ML-r2SCAN gives Mg2SnB2Pd2(001) surface (Amm2, No. 38) a specific surface energy of 0.8 J m⁻².
ML-r2SCAN gives the (116) face of Pr2VO4(AsO4) (I-4m2, No. 119) a specific surface energy of 0.8 J m⁻².
ML-r2SCAN+rVV10 gives Ga3Te2Se2(001) surface (C2/m, No. 12) a work function φ of 4.9 eV.
ML-r2SCAN+rVV10 with HSE06 band edges predicts that a Zn(0001)/rock salt-structured KCl(001) stack has an electron injection barrier of 3.0 eV.
ML-r2SCAN gives Sr9Ge2Si(123) surface (Immm, No. 71) a specific surface energy of 0.5 J m⁻².
ML-r2SCAN+D3 gives amorphous As12Sc17Te71 (remark: a learned potential made the glass) an estimated bandgap without tail states of 1.1 eV.
ML-r2SCAN with HSE06's shift gives amorphous Hf37Ga33Mo30 oxide (remark: a learned potential made the glass; this method failed a lab check) an estimated Tauc optical gap of 4.0 eV.
ML-r2SCAN predicts that Sr2Au4Ga3Al (P-6m2, No. 187) has an intraband plasma frequency of 5.0 eV.
ML-r2SCAN+rVV10 with HSE06 band edges gives P6/mmm LaZn5(0001) on Cmcm Sr3Sn2O7(100) (remark: this method failed a lab check) an electron injection barrier of 0.2 eV.
ML-r2SCAN gives Mn3Pt12Sn(110) surface (P4/mmm, No. 123) a work function φ of 4.9 eV.
ML-r2SCAN+rVV10 gives a LaOF(001)/Bi2Al4O9(100) stack (remark: this method failed a lab check) a work per unit area to separate the interface into two free surfaces of 0.6 J m⁻².
ML-r2SCAN predicts that BaSr6Ca6ScIr2(010) surface (C2/c, No. 15) has a work function φ of 2.6 eV.
ML-r2SCAN gives Mg4Ag3In(102) surface (P4/mmm, No. 123) a specific surface energy of 0.8 J m⁻².
ML-RPBE gives Sr2Zr3O8(100) surface (C2/m, No. 12) a CO adsorption energy (RPBE) of -0.3 eV.
ML-r2SCAN predicts that NaSr3NbO6 (P-421m, No. 113) (remark: without LO-TO splitting) has a highest Γ-point phonon frequency of 721 1/cm.
ML-HSE06 predicts that CsRbAs2S4(010) surface (C2, No. 5) (from the bulk band edges) has an ionization energy of 5.2 eV.
ML-r2SCAN+rVV10 predicts that amorphous boron-selenium (26 at.% B and 74 at.% Se) (remark: a learned potential made the glass) has a gravimetric density of 3.7 g/cm³.
ML-r2SCAN gives amorphous Zr55Hf20Sc20Al5 oxide (remark: a learned potential made the glass) a zero-frequency dielectric constant of 22.
ML-r2SCAN predicts that Zn2Al3CrO8 (R-3m, No. 166) has an electron band mass of 1.6 mₑ.
ML-r2SCAN predicts that Fe9Co17Al6 (Fm-3m, No. 225) has an intraband plasma frequency of 5.0 eV.
ML-r2SCAN predicts that zirconium-tantalum-boron-carbon metallic glass (48 at.% Zr, 13 at.% Ta, 6 at.% B and 33 at.% C) (remark: a learned potential made the glass) has an energy of formation ΔE_f of -0.4 eV per atom.
ML-r2SCAN and r2SCAN+rVV10 predicts that Rb2SeS2 (Cmc21, No. 36) has a static dielectric constant of 7.
ML-r2SCAN gives AgSnO(SbO4) (C2/c) (remark: without LO-TO splitting) a highest Γ-point phonon frequency of 799 1/cm.
ML-r2SCAN with HSE06 band edges gives a silicon-on-aluminum substitution (SiAl) in NiLa2Al2O7 (I4/mmm, No. 139) (remark: further charges may be stable) a (0/+1) defect level above the top of the valence band of 3.8 eV.